{"formula": "tetragonal germanium dioxide (101) on top of tetragonal Ba2ZnN2(110), coincidence cell 2", "xc": "ML-r²SCAN+rVV10 with HSE06 band edges", "valence band offset ΔE_v (positive if lower in Ba2ZnN2) [eV]": -2.74}